Approximate values from a learned model for possibly hypothetical materials (not first-principles results):

melt-quenched amorphous As13S78Sb9 by ML-r2SCAN+D3 (remark: a learned potential made the glass) -> estimated bandgap without tail states 1.86 eV
antifluorite Na2O(111) on SiC(110) (F-43m) by ML-r2SCAN+rVV10 (remark: this method failed a lab check) -> work of separation 0.77 J m-2
MgSnP2 (Pbam) by ML-DFT (r2SCAN) -> static dielectric constant ε0 10.8
CsCl-type FeTi, V_{Fe}^{0} defect, Fe-rich conditions by ML-DFT (r2SCAN) -> energy of formation 1.67 eV